Machine-learning estimates, not calculations

With ML-estimated HSE06, we obtain for Hf on the Zr site paired with substitutional In on the Zr sublattice in monoclinic ZrO2 a binding energy (positive if they attract) (Hf_Zr(0) + In_Zr(+1) → Hf_Zr–In_Zr(+1)) of -0.02 eV.

With ML-estimated HSE06, we obtain for the nearest-neighbour pair of interstitial O and substitutional B on the Hf site in HfZrO4 (Pc) (an ordered alloy) an energy gain upon B_Hf(0) + O_i(0) → B_Hf–O_i(0) of 1.31 eV.

Calculations on interstitial Co diffusion in HfO2 (P21/c) (monoclinic, charge +3) with ML-predicted r2SCAN yield an energy barrier for diffusion (excluding formation) of 3.74 eV.

Calculations on Mn_i in the +2 charge state in germanium with surrogate r2SCAN yield a migration barrier of 0.48 eV.

Calculations on the F_S-Ge_Mo pair in 2H-MoS2 with surrogate HSE06 (remark: shallow levels aren't counted) yield a -1/-2 level relative to the VBM of 1.42 eV.

Calculations on Al on In's site next to interstitial F in InGaZnO4 (P2/m) (an ordered alloy) with ML-predicted HSE06 (remark: shallow levels aren't counted) yield an energy of the 0/-1 transition above the valence band top of 1.16 eV.

Calculations on diffusing Ge interstitials in charge state 0 in wurtzite BeO with estimated r2SCAN yield a kinetic barrier to long-range diffusion of 1 eV.

Calculations on an interstitial F atom in the first coordination shell of O occupying one As site in cubic BAs (F-43m) with ML-HSE06 yield a binding energy (positive if they attract) (O_As(+1) + F_i(-1) → O_As–F_i(0)) of 2.18 eV.

With ML-estimated HSE06, we obtain for the +1 state of interstitial In atoms in LiTaO3 (R3c) (rhombohedral) a hopping barrier for long-range diffusion of 1 eV.

Calculations on interstitial N diffusion in In2O3 (Ia-3) (bixbyite, charge -3) with estimated r2SCAN yield an energy barrier for diffusion (excluding formation) of 2.09 eV.

With ML-estimated r2SCAN, we obtain for Sn_Ga–V_Ga pair in the 0 charge state in GaSb (F-43m) (zinc-blende) a long-range migration barrier of 1.7 eV.

With ML-HSE06, we obtain for a complex of the C_i defect and the Cl-on-Se substitution at nearest-neighbour separation in zinc-blende ZnSe (remark: shallow levels aren't counted) a ε(+1/0) referenced to the valence band edge of 1.3 eV.

Calculations on Te at a site normally held by Si in the first coordination shell of interstitial Cu in 4H-SiC with surrogate HSE06 (remark: shallow levels aren't counted) yield a +1/0 ionization level above the VBM of 2.74 eV.

Calculations on the first-neighbour pair formed by one Y atom in place of a host Ga atom and C on the N sublattice in wurtzite GaN with ML-HSE06 (remark: shallow levels aren't counted) yield a CBM-referenced depth of ε(+5/+3) of 3.17 eV.

Calculations on the Fe_Si-Zr_Si complex in α-quartz SiO2 with ML-HSE06 yield a binding energy of the pair in charge state 0 of 0.3 eV.

Calculations on Ru-site W with an adjacent Ru vacancy in hcp Ru with estimated r2SCAN yield a migration barrier of 2.43 eV.

With ML-predicted r2SCAN, we obtain for the Mn_Si-V_Si pair in NiSi2 (Fm-3m) (fluorite-type) a migration energy of 1.79 eV.

Calculations on the 1NN complex of Cu at an interstitial site with substitutional Sr on the Mg site in rock-salt MgO with ML-HSE06 (remark: shallow levels aren't counted) yield a +2/+1 level relative to the VBM of 2.38 eV.

With ML-estimated r2SCAN, we obtain for the +1 state of interstitial Co atoms in bixbyite Sc2O3 a migration energy of 1.36 eV.

With surrogate HSE06, we obtain for the F_O-N_i pair in tetragonal SrTiO3 (I4/mcm) (remark: shallow levels aren't counted) a +1/0 charge-state transition energy above the VBM of 2.06 eV.

With ML-HSE06, we obtain for an empty Al lattice site paired with W substituting for Al at nearest-neighbour distance in zinc-blende AlAs (remark: shallow levels aren't counted) an energy of the -1/-2 transition above the valence band top of 1.5 eV.

With ML-predicted HSE06, we obtain for the Bi_C-V_C pair in diamond a binding energy associated with Bi_C(-1) + v_C(-1) → Bi_C–v_C(-2) of 10.11 eV.

With ML-HSE06, we obtain for a complex of the In-on-Al substitution and Se on the O sublattice at nearest-neighbour separation in rhombohedral perovskite LaAlO3 (remark: shallow levels aren't counted) a transition level for +2/0 relative to the VBM of 1.36 eV.

Calculations on the V_Si defect adjacent to one Pt atom in place of a host Si atom in zinc-blende SiGe (an ordered alloy) with surrogate HSE06 (remark: shallow levels aren't counted) yield a transition level above valence band (+1/0) of 0.13 eV.